Surrogate-model predictions

| Crystal | Symmetry | Case | Functional | Activation energy for migration [eV] |
|---|---|---|---|---|
| SiC | F-43m | vacancy-mediated Co diffusion, 3C, on C's site, paired with a vacancy of C, charge +2 | ML-estimated r2SCAN | 4.85 |